Calculated results with some random noise added

compound & space group & case & theory & remark & result \\
\hline
monoclinic O$_{2}$Zr & P2$_{1}$/c & C$_{O}$–Hf$_{Zr}$ & approximate DFT-HSE06 & - & (+/2-) level relative to the valence band maximum 2.9 eV \\
baddeleyite-type HfO$_{2}$ & - & Ba$_{Hf}$–Ti$_{Hf}$ & approximate DFT-HSE06 & - & (2-/3-) level relative to the valence band maximum 4.24 eV \\
rocksalt MgO & - & F$_{O}$–Vac$_{Mg}$ & approximate DFT-HSE06 & - & (+/0) level relative to the valence band maximum 0.59 eV \\
4H-CSi & P6$_{3}$mc & Ge$_{Si}$–Mg$_{Si}$ & approximate DFT-HSE06 & - & E$_{b}$ (neutral defects, positive = bound) 0.43 eV \\
α-quartz SiO2 & P3221 & C on Si's site next to Ge on Si's site & approximate DFT-HSE06 & - & (+/0) level relative to the valence band maximum 0.76 eV \\
SnO & P4/nmm & Al migration by the interstitial mechanism, tetragonal, charge +1 & approximate DFT-r2SCAN & r2SCAN's barrier changed by +0.39 eV from the smaller supercell to the larger, so it may not be converged in the cell's size & migration energy barrier E$_{m}$ parallel to the (0 0 1) plane 1.92 eV \\
wurtzite GaN & P63mc & Cd on Ga's site next to interstitial Ga & approximate DFT-HSE06 & - & E$_{b}$ (E$_{F}$ at the VBM, positive = bound) 1.83 eV \\
tetragonal O$_{3}$SrTi & - & Al$_{Ti}$–Sc$_{Ti}$ & approximate DFT-HSE06 & sensitive to the host's soft mode; the perfect host can distort, which the reference lacks; the host may rearrange around Al_Ti–Sc_Ti(0) & (0/2-) level relative to the valence band maximum 0.94 eV \\
wurtzite AlN & P6$_{3}$mc & Be$_{Al}$–Hf$_{Al}$ & approximate DFT-HSE06 & - & E$_{b}$ ((Be$_{Al}$–Hf$_{Al}$)$^{0}$ from Be$_{Al}^{-}$ + Hf$_{Al}^{+}$, positive = bound) 0.47 eV \\
α-Al$_{2}$O$_{3}$ & R$\bar{3}$c & Cl$_{O}$–H$_{i}$ & approximate DFT-HSE06 & - & E$_{b}$ ((Cl$_{O}$–H$_{i}$)$^{2+}$ from Cl$_{O}^{+}$ + H$_{i}^{+}$, positive = bound) 0.17 eV \\
cubic In$_{2}$O$_{3}$ & - & Al$_{In}$–Al$_{In}$ & approximate DFT-HSE06 & - & E$_{b}$ (neutral defects, positive = bound) -0.1 eV \\
wurtzite ZnO & P63mc & Ag on Zn's site next to a vacancy of O & approximate DFT-HSE06 & - & E$_{b}$ (E$_{F}$ at the VBM, positive = bound) 0.65 eV \\
HfO$_{4}$Zr & Pc & Ti$_{Hf}$–Y$_{Hf}$, an ordered alloy & approximate DFT-HSE06 & - & E$_{b}$ (neutral defects, positive = bound) 0.02 eV \\
β-Ga$_{2}$O$_{3}$ & C2/m & Fe$_{Ga}$–Zr$_{Ga}$ & approximate DFT-HSE06 & - & E$_{b}$ ((Fe$_{Ga}$–Zr$_{Ga}$)$^{+}$ from Fe$_{Ga}^{0}$ + Zr$_{Ga}^{+}$, positive = bound) 0.03 eV \\
zincblende BN & - & C$_{N}$–Vac$_{B}$ & approximate DFT-HSE06 & C_N–v_B can rearrange into a lower defect & E$_{b}$ ((C$_{N}$–Vac$_{B}$)$^{2-}$ from C$_{N}^{-}$ + Vac$_{B}^{-}$, positive = bound) 0.3 eV \\
anatase O$_{2}$Ti & I4$_{1}$/amd & Al$_{Ti}$–Nb$_{Ti}$ & approximate DFT-HSE06 & - & E$_{b}$ ((Al$_{Ti}$–Nb$_{Ti}$)$^{+}$ from Al$_{Ti}^{0}$ + Nb$_{Ti}^{+}$, positive = bound) 0.24 eV \\
cubic O$_{3}$Y$_{2}$ & - & F$_{O}$–Si$_{Y}$ & approximate DFT-HSE06 & - & E$_{b}$ ((F$_{O}$–Si$_{Y}$)$^{2+}$ from F$_{O}^{+}$ + Si$_{Y}^{+}$, positive = bound) -0.16 eV \\
hexagonal La2O3 & P-3m1 & Ge on La's site next to a vacancy of La & approximate DFT-HSE06 & the host may rearrange around Ge_La–v_La(0); Ge_La–v_La can rearrange into a lower defect; the host may rearrange around v_La(-1) & E$_{b}$ ((Ge$_{La}$–Vac$_{La}$)$^{0}$ from Ge$_{La}^{+}$ + Vac$_{La}^{-}$, positive = bound) 0.35 eV \\
zircon-type HfO$_{4}$Si & - & F$_{O}$–Ti$_{Hf}$ & approximate DFT-HSE06 & - & (+/0) level relative to the valence band maximum 3.62 eV \\
rutile GeO$_{2}$ & - & Vac$_{O}$–Vac$_{O}$ & approximate DFT-HSE06 & - & E$_{b}$ ((Vac$_{O}$–Vac$_{O}$)$^{2+}$ from Vac$_{O}^{0}$ + Vac$_{O}^{2+}$, positive = bound) 2.63 eV \\
c-Si & - & Ga$_{Si}$–In$_{Si}$ & approximate DFT-HSE06 & - & (0/-) level relative to the valence band maximum 1.08 eV \\
GaInO$_{4}$Zn & P2/m & diffusion of interstitial As, ordered crystalline, +3 charge state & approximate DFT-r2SCAN & - & migration energy along [0 1 0] 1.21 eV \\
ZB AsGa & - & Mg$_{Ga}$–O$_{As}$ & approximate DFT-HSE06 & - & E$_{b}$ ((Mg$_{Ga}$–O$_{As}$)$^{-}$ from Mg$_{Ga}^{-}$ + O$_{As}^{0}$, positive = bound) 1.24 eV \\
CaF$_{2}$ & Fm$\bar{3}$m & Vac$_{Ca}$-mediated Cd$_{Ca}$ diffusion, fluorite-type, -2 charge state & approximate DFT-HSE06 & - & 3D migration barrier 2.21 eV \\